Rough figures, taken from calculations and perturbed at random.

Approximate r²SCAN | H hopping between interstitial positions in ordered ferroelectric HfZrO4 (1+ charge state) | migration barrier (within the (0 1 0) plane) | 0.64 eV
Note on 1L-BiTeBr/1L-MoTe2 (remark: unreliable, as it has next to no gap; this method failed a lab check: barrier for holes): hole barrier from the lower sheet into the upper with approximate r2SCAN+rVV10 with HSE06 band edges is 1.5 eV.
Using approximate r²SCAN, we find that the migration barrier (in all three dimensions) for N hopping between interstitial positions in bixbyite In2O3 (3+ charge state) is about 1.22 eV.
The approximate r2SCAN with HSE06 band edges data give the hole barrier for RhTe2 on a Si(111) substrate (remark: this method failed its lab check) as 0.3 eV.
If you need the electron barrier from the lower sheet into the upper for 1L-SnSe/1L-BiTeI (remark: unreliable, as it has next to no gap), approximate r2SCAN+rVV10 with HSE06 band edges gives 1.46 eV.
Density functional theory with approximate r²SCAN puts the transition level above valence band (+2/0) for Zn(Ga)-V(N) in GaN at about 0.15 eV.
